None of the values below was calculated or measured; each is a machine-learned estimate of what the named method would yield. Some random noise has been added.

The surrogate r2SCAN+rVV10 relaxed work of separation (impurity left on the energetically preferred surface) for the In(101)/C-ended ζ-Fe2N-type W2C(110) interface with 1.1e15 atoms/cm² of O (remark: this method has passed no lab check, and failed one on pairs that react) is about 1.3 J/m².
What does surrogate HSE06 give for the association energy (energy released on pairing, with all species neutral) of an extra vanadium atom between lattice sites and H at an interstitial site in adjacent positions in the ZnS lattice? 2.47 eV.
For a system consisting of the NiGe (MnP type)/Si(110) heterointerface hosting Hf at an interstitial site (remark: an idealized interface), the surrogate r2SCAN interfacial segregation energy is -2.92 eV.
For In on a host lattice site placed at the HfSn-on-Si(001) interface (remark: an idealized interface), the segregation energy (dopant energy at the best interface site minus that inside the semiconductor) at the surrogate r2SCAN level of theory is -1.7 eV.
The value we adopt for the surrogate r2SCAN dopant segregation energy of interstitial vanadium at the interface of Ga on SiGe(001) (remark: an idealized interface) is -1.99 eV.
Question: For the Mg-on-Mo substitution in the first coordination shell of a vacancy on the S sublattice in monolayer MoS2, what is the complex binding energy (sum of the two neutral formation energies minus that of the neutral pair) in surrogate HSE06? Answer: 2.4 eV.
With the surrogate r2SCAN+rVV10 functional, the relaxed work of separation for the Cr(110)/rock salt-type VN(110) boundary decorated with an amount of Mn equivalent to 0.67 ML (remark: this method has passed no lab check, and failed one on pairs that react) works out to 4.3 J/m2.
Density functional theory with surrogate r2SCAN puts the interfacial dopant segregation energy for the Zn interstitial at the interface between Ir (fcc) and SiGe(110) (remark: an idealized interface) at -2.2 eV.
The surrogate HSE06 value of the neutral-pair binding energy (positive when the pair is more stable than its separate neutral parts) for the Fe adatom with an empty Se lattice site as its nearest neighbour in monolayer WSe2 is 2.7 eV.
Note that the surrogate r2SCAN relaxed work of separation for Cr(110) deposited over N at an areal density of 12.0 nm^-2 on MnP-type NiGe(210) (remark: not checked against measurements) is about 1.0 J/m2.
Estimated impurity-modified work of separation for an overlayer of Rh(001) on SnO2(110) (rutile structure) with an amount of Mg equivalent to 0.62 ML at the buried interface (remark: not checked against measurements) (surrogate r2SCAN): about 2.04 J/m².
Surrogate r2SCAN predicts the dopant segregation energy (positive if the dopant prefers the semiconductor interior to every interface site) for one Ni atom in an interstitial position at the interface that SiGe(001) forms with Cr (remark: an idealized interface) to be about -1.7 eV.
